Machine-learning estimates, not calculations

- monoclinic ZrO2 (space group P21/c), Al substituting for Zr paired with Ba at a Zr site: ML-estimated HSE06 binding energy of the complex formed via Al_Zr(0) + Ba_Zr(0) → Al_Zr–Ba_Zr(0) 1.89 eV
- rutile GeO2 (space group P42/mnm), C at a site normally held by Ge in the first coordination shell of substitutional W on the Ge site: ML-predicted HSE06 binding energy (positive if they attract) (C_Ge(0) + W_Ge(+2) → C_Ge–W_Ge(+2)) 0.77 eV
- 4H-SiC, Cl occupying one C site directly beside a single Co interstitial: estimated HSE06 binding energy with pair and constituents neutral 1.37 eV
- bulk hexagonal BN, single Na atom replacing B and a single Cd atom replacing B on neighbouring sites: estimated HSE06 (remark: shallow levels aren't counted) transition level for 0/-1 relative to the VBM 1.85 eV
- zinc-blende ZnTe, S substituting Te and migrating via a Te vacancy in the +2 charge state: ML-predicted r2SCAN energy barrier for diffusion (excluding formation) 1.41 eV
- hexagonal La2O3 (space group P-3m1), Al on the La sublattice as a nearest neighbour of Ga on the O sublattice: ML-predicted HSE06 neutral-state association energy 1.43 eV
- α-Al2O3, Re on Al's site next to Y on Al's site: surrogate HSE06 reaction energy gain for Re_Al(+1) + Y_Al(0) → Re_Al–Y_Al(+1) 0.18 eV
- α-quartz SiO2 (space group P3221), Te_O substitution next to interstitial Li: ML-HSE06 binding energy (attraction positive) for Te_O(+2) + Li_i(+1) → Te_O–Li_i(+3) -1.28 eV
- zinc-blende BAs, zinc at a boron site paired with a hydrogen interstitial: ML-predicted HSE06 (remark: shallow levels aren't counted) depth of the 0/-2 level below the CBM 0.24 eV
- β-Si3N4, C on Si's site next to In on Si's site: ML-HSE06 neutral binding energy 1.29 eV
- zinc-blende GaSb, Hf_Ga with a neighbouring V_Ga with charge -2: ML-estimated r2SCAN migration barrier 1.91 eV
- wurtzite ZnO (space group P63mc), N on the O site beside a F_O substitution: ML-estimated HSE06 binding energy (positive if they attract) (F_O(+1) + N_O(+3) → F_O–N_O(+4)) -1.25 eV
- BeO, substitutional Y on the Be sublattice diffusing with a Be vacancy carrying total charge -1, wurtzite: ML-HSE06 migration enthalpy 2.45 eV
- AlN, diffusing Hf interstitials in the +1 charge state, wurtzite: estimated HSE06 long-range migration barrier 1.66 eV
- In2O3, Bi interstitial [+3], bixbyite: ML-r2SCAN rate-limiting migration barrier 1.57 eV
- TiO2 (space group I41/amd), As migration by the interstitial mechanism, anatase, charge -1: ML-predicted r2SCAN energy barrier for diffusion (excluding formation) 1.25 eV
- YOF (space group R-3m), Fe atom at an interstitial site with charge +2, rhombohedral: ML-HSE06 migration barrier 2.19 eV
- diamond cubic Si (space group Fd-3m), interstitial Be next to interstitial N: surrogate HSE06 (remark: shallow levels aren't counted) transition level for +1/-1 relative to the VBM 1.03 eV
- zinc-blende GaAs (space group F-43m), Hf on Ga's site next to interstitial Li: estimated HSE06 binding energy (positive if they attract) (Hf_Ga(+1) + Li_i(+1) → Hf_Ga–Li_i(+2)) -0.26 eV
- C (space group Fd-3m), Si substituting for C paired with a Mn interstitial: ML-HSE06 (remark: shallow levels aren't counted) 0/-1 charge-state transition energy above the VBM 4.76 eV
- monoclinic HfO2, complex of a Nb atom occupying a Hf site and a Cu atom at an interstitial site: surrogate HSE06 binding energy for all-neutral constituents 1.23 eV
- hafnon, HfSiO4, N-on-O substitution paired with substitutional Sn on the Si site at nearest-neighbour distance: ML-predicted HSE06 (remark: shallow levels aren't counted) -1/-2 thermodynamic level (from VBM) 6.95 eV
- cubic Sc2O3, complex of one Ga atom in place of a host Sc atom and the I-on-O substitution at nearest-neighbour separation: surrogate HSE06 binding energy of the pair in charge state -3 0.91 eV
- Ge-I, Cr at an interstitial site paired with a single Si atom replacing Ge at nearest-neighbour distance: ML-HSE06 binding energy when E_F lies at mid-gap 0.09 eV
- ZrSiO4, diffusing Pd interstitials in the +2 charge state, zircon-type: ML-r2SCAN kinetic barrier to long-range diffusion 0.78 eV
- wurtzite GaN (space group P63mc), C in place of one N atom paired with a Sr atom occupying a Ga site: ML-HSE06 association energy for C_N(+1) + Sr_Ga(+1) → C_N–Sr_Ga(+2) 2.09 eV
- rutile SnO2 (space group P42/mnm), nearest-neighbor pair of an O interstitial and an extra, interstitial Cr atom: ML-estimated HSE06 binding energy (positive if they attract) (between neutral defects) 2.26 eV
- bulk 2H-WS2, 1NN complex of Si at a site normally held by W with a vacancy on the W sublattice: estimated HSE06 binding energy of the 0 complex 0.88 eV
- 2H-MoS2 (space group P63/mmc), Li on Mo's site next to interstitial Fe: surrogate HSE06 reaction energy gain for Li_Mo(-2) + Fe_i(+1) → Li_Mo–Fe_i(-1) 2.59 eV
- InGaZnO4 (space group P2/m), P_In substitutional defect with Cd substituting for Zn as its nearest neighbour, an ordered alloy: surrogate HSE06 binding energy evaluated at the conduction band's bottom 0.25 eV
- rock-salt MgO, In occupying one Mg site in the first coordination shell of substitutional Nb on the Mg site: ML-estimated HSE06 pair binding energy at total charge +3 -0.76 eV
- Ru, S(Ru) diffusing via V(Ru), hcp: ML-predicted r2SCAN long-range migration barrier 1.72 eV